Neural-network predictions for real and hypothetical materials

Q: What does ML-r2SCAN+rVV10 give for melt-quenched amorphous 85.1SiO2–8.6Al2O3–6.3B2O3 (mol%) (remark: a learned potential made the glass)?
A: The modulus of elasticity in tension is 65 GPa.

Q: What does ML-r²SCAN give for Ti2Ga on GaP(110)?
A: The interfacial energy is 0.23 J/m2.

Q: What does ML-r2SCAN+rVV10 with HSE06 band edges give for interstitial oxygen in PtTeO3 (space group C2/m, No. 12) (remark: further charges may be stable)?
A: The (+/0) donor level above the valence band is 0.40 eV.

Task: estimate the ML model of the study of adsorption in HSE06+D4 (starting from r2SCAN's structures) result for the (101) face of LiNbN2 (space group I-42d, No. 122).
Answer: H* adsorption energy ΔE_ads (hybrid DFT, HSE06+D4) -1.78 eV